crystal  symmetry  system  theory  surface formation energy [J/m2]
CoSr15Te16  Cmcm  (010) surface  ML-r²SCAN+rVV10  0.5
full-Heusler Fe2TaGa  -  (311) slab  ML-DFT-r2SCAN  2.6
orthorhombic FeB4  -  (010) slab  ML-DFT-r2SCAN  2.8
Nb3NiSn2  Pnma  (101) surface  ML-r²SCAN+rVV10  1.8
Hf-Rh-Ir compound Hf2RhIr  Cmcm, orthorhombic  (110) slab  ML-r²SCAN+rVV10  2.3
Nb5Ge3  I4/mcm  (110) surface  ML-DFT-r2SCAN  2.3
Ba9Sr3Ca2H24  C2/m  (010) surface  ML-DFT-r2SCAN  0.4
MgIn2O4  Fd-3m  (311) surface  ML-DFT-r2SCAN  1.5
Ti-Ag-Hf compound Ti2AgHf2  P4/mbm, tetragonal  (310) slab  ML-DFT-r2SCAN  2.0
Sc-Fe-Ru compound Sc3FeRu4  I4/mmm, tetragonal  (213) slab  ML-DFT-r2SCAN  2.2
P3Bi  Pm-3n, cubic  (321) slab  ML-DFT-r2SCAN  0.2
BaBeSbIO3  P3m1, trigonal  (10-10) slab  ML-DFT-r2SCAN  0.3
iron tantalum molybdenum selenide FeTaMo6Se16  Amm2, orthorhombic  (010) slab  ML-r²SCAN+rVV10  0.4
K2MnCl5  I4mm  (100) surface  ML-r²SCAN+rVV10  0.2
Cu2Al2Ge  P-3m1  (01-11) surface  ML-DFT-r2SCAN  0.8
Ca2Mn2Sn  Cmmm  (010) surface  ML-DFT-r2SCAN  0.8
ordered AlGe0.5Si0.5Te3  R-3, rhombohedral  (0001) slab  ML-DFT-PBEsol  0.1
cubic BaCoO3  -  (211) slab  ML-DFT-r2SCAN  0.6
calcium nickel tantalum oxide CaNi7Ta16O48  P-1, triclinic  (101) slab  ML-r²SCAN+U  1.3
zinc nickel oxide ZnNi3O4  R-3m, rhombohedral  (11-20) slab  ML-DFT-r2SCAN  1.6
Mn-Fe-Rh-Mg compound MnFe2RhMg4  P4/mmm, tetragonal  (104) slab  ML-DFT-r2SCAN  1.3
lanthanum platinum phosphide La2PtP  R-3m, rhombohedral  (10-17) slab  ML-r²SCAN+rVV10  1.0
ordered AcIn1.2Ga0.8Ag  Pmn2_1, orthorhombic  (013) slab  ML-DFT-r2SCAN  0.9
cesium palladium aluminum fluoride CsPdAlF6  Pnma, orthorhombic  (013) slab  ML-DFT-r2SCAN  0.5